These calculated values have been blurred a little, so none is exact

Formula  System  Theory  Binding energy (positive if they attract) (between neutral defects) [eV]
baddeleyite-type HfO2  extra, interstitial Li atom beside N in place of one O atom  approximate HSE06  4.83